{"compound": "Y7As3P14Pd5Rh7", "space_group": "P-4m2", "method": "ML-r2SCAN", "room-temperature resistivity [μΩ cm]": 57}